These calculated values have been blurred a little, so none is exact.

[approximate r2SCAN (Ansatz, relaxing)] The ΔE_seg per defect for a (10-11) ruthenium grain boundary with carbon atoms occupying interstices 1 and 3 is -0.38 eV.
Based on approximate r2SCAN (VASP, on a learned potential's structure, cutoff ev: 450, mesh ang: 32, semicore: True), the ΔE_seg per defect for Mo Σ3(112) GB + C (interstitial, site 1) is estimated at about -1.63 eV.
With the approximate r2SCAN (Ansatz, relaxing) functional, the ΔE_seg per defect for a Σ7(123) copper grain boundary with the atoms at the large-volume site and the small-volume site removed works out to -1.39 eV.
System: a Σ11(113) grain boundary in Cu with S for its roomy atom; functional: approximate r2SCAN (Ansatz, on a learned potential's structure, mesh ang: 32); ΔE_seg per defect: about -0.24 eV.
The ΔE_seg per defect that approximate r2SCAN (Ansatz, relaxing) assigns to the Cu Σ11(113) grain boundary with C at interstitial sites 1 and 3 is -0.51 eV.
The approximate r²SCAN data give the ΔE_seg per defect for a (10-13) ruthenium grain boundary with sulfur atoms occupying interstices 1 and 3 as -1.6 eV.
Turning to a Σ5(210) grain boundary in Cu with C in hole 2, in a 2-fold cell, the approximate r²SCAN ΔE_seg per defect amounts to -0.95 eV.
For a (10-13) grain boundary in Ru with interstitial S at site 1, approximate HSE06 (Ansatz, on a learned potential's structure, mesh ang: 24) gives the ΔE_seg per defect as about -1.28 eV.
Next is a (10-11) grain boundary in Ru with interstitial P at site 2, where approximate LDA (VASP, on a learned potential's structure, mesh ang: 32) puts the ΔE_seg per defect at about 0.38 eV.
